{"compound": "La2Ni4Ga3Ge", "space_group": "No. 115", "method": "ML-r²SCAN", "predicted bandgap energy [eV]": 0.0}
{"compound": "NaRuH3", "space_group": "No. 221", "method": "ML-r²SCAN", "formation energy from the elements [eV/atom]": -0.2}
{"compound": "CeMn2Ge2", "space_group": "No. 139", "system": "(112) facet", "method": "ML-RPBE", "DFT-RPBE adsorption energy E_ads of H [eV]": -0.3}
{"compound": "In4Ag3Tl", "space_group": "No. 123", "method": "ML-r²SCAN", "formation energy from the elements [eV/atom]": 0.0}
{"compound": "Fe(110) on CuAlO2(01−12) (delafossite structure)", "method": "ML-r²SCAN+rVV10 with HSE06 band edges", "Schottky barrier Φ_n [eV]": 1.7}
{"compound": "Zr2Ni (110) (I4/mcm) on a HfIr3 (111) (Pm-3m) substrate", "method": "ML-r²SCAN+rVV10", "remark": "this method failed a lab check", "separation work [J m⁻²]": 4.9}
{"compound": "film of SiC2N4 (110) (Pn-3m) on Na2O (110) (Fm-3m)", "method": "ML-r²SCAN+rVV10 with HSE06 band edges", "VBM of SiC2N4 relative to Na2O [eV]": -1.5}
{"compound": "Zr2O3S", "space_group": "No. 31", "method": "ML-r²SCAN and r²SCAN+rVV10", "ε_s": 21}
{"compound": "Bi2BrF5", "space_group": "Immm", "method": "ML-HSE", "predicted bandgap energy [eV]": 4.2}
{"compound": "Mg2GaZn2", "space_group": "No. 15", "method": "ML-r²SCAN", "free-carrier plasma frequency [eV]": 6.0}
{"compound": "SrAl2S4", "space_group": "No. 66", "system": "(011) facet, from the bulk band edges", "method": "ML-r²SCAN", "ionisation energy [eV]": 6.9}
{"compound": "amorphous SiO2/HfO2 with a mixed-oxide dipole layer (50% Li, 50% Zr)", "method": "ML-r²SCAN", "remark": "a learned potential made the glass; this method failed a lab check; the HfO2 is largely crystalline", "change in threshold voltage [V]": -0.56}
{"compound": "CuMgV2O6", "space_group": "Amm2", "system": "at 300 K", "method": "ML-r²SCAN+U", "isotopically pure lattice thermal conductivity [W/(m K)]": 5}
{"compound": "FrCsKRbYb4Bi4", "space_group": "No. 14", "method": "ML-r²SCAN+rVV10", "effective mass of electrons [m_e]": 0.3}
{"compound": "Ce (001)/Ca-terminated orthorhombic perovskite-type CaSnO3 (010) stack", "method": "ML-r²SCAN+rVV10 with HSE06 band edges", "Schottky barrier Φ_n [eV]": -0.1}
{"compound": "GaF2", "space_group": "C2/c", "system": "(010) surface, from the bulk band edges", "method": "ML-r²SCAN", "ionisation energy [eV]": 6.1}
{"compound": "film of Ni3Sb on InP (001)", "method": "ML-r²SCAN with HSE06 band edges", "remark": "this method failed a lab check", "Schottky barrier Φ_n [eV]": 0.4}
{"compound": "InP/In0.5Al0.125Ga0.375As interface grown on GaAs(001)", "method": "ML-HSE06+SOC", "remark": "this method failed a lab check", "CBM of In0.5Al0.125Ga0.375As relative to InP [eV]": -0.1}
{"compound": "MnNb4O12", "space_group": "No. 1", "method": "ML-r²SCAN+U", "hole effective mass m_h* [m_e]": 8}
{"compound": "a-Hf0.59Mg0.24Al0.17OxNy (N/(N+O) = 0.5)", "method": "ML-r²SCAN+rVV10", "remark": "a learned potential made the glass", "gravimetric density [g/cm^3]": 7.7}
{"compound": "Ca2CoSbO6", "space_group": "No. 12", "system": "at 300 K", "method": "ML-r²SCAN+U", "isotopically pure lattice thermal conductivity [W/(m K)]": 5}
{"compound": "film of NiSb on SiGe (110)", "method": "ML-r²SCAN", "areal energy density of the interface [J m⁻²]": 0.7}
{"compound": "boron in molybdenum at 700 K", "method": "ML-r²SCAN", "grain boundary segregation free energy [eV]": -2.9}
{"compound": "Mn2InTc3Se8", "space_group": "No. 166", "method": "ML-HSE06, on the structure from r²SCAN", "electronic dielectric constant": 11}
{"compound": "a-Sb8Se24Si24Te44", "method": "ML-HSE", "remark": "a learned potential made the glass", "predicted gap without tail states [eV]": 1.9}
{"compound": "MgBe2Pt4S6O3", "space_group": "No. 15", "system": "(110) facet, from the bulk band edges", "method": "ML-HSE", "ionisation energy [eV]": 6.2}
{"compound": "HfTiAl", "space_group": "No. 164", "system": "(10-10) facet", "method": "ML-r²SCAN+rVV10", "γ_surf [J m⁻²]": 2.2}
{"compound": "SrPbNdCoTi2O9", "space_group": "Ima2", "method": "ML-r²SCAN+rVV10", "hole effective mass m_h* [m_e]": 1.6}
{"compound": "V3B4 (112) (Immm) on a Pd5B2 (201) (C2/c) substrate, lattice match 3", "method": "ML-r²SCAN+rVV10", "remark": "this method failed a lab check", "separation work [J m⁻²]": 3.7}
{"compound": "a-In0.47Ga0.37Ti0.16O1.58", "method": "ML-r²SCAN+rVV10", "remark": "a learned potential made the glass", "Young's modulus E [GPa]": 112}
{"compound": "Mg3TeSe2", "space_group": "No. 9", "system": "lithium dopant on a magnesium site (Li_Mg)", "method": "ML-r²SCAN+rVV10 with HSE06 band edges", "remark": "further charges may be stable", "(0/−1) level relative to the valence band maximum [eV]": 1.0}
{"compound": "Li4RuH6", "space_group": "R-3c", "system": "at 300 K", "method": "ML-r²SCAN", "isotopically pure lattice thermal conductivity [W/(m K)]": 3}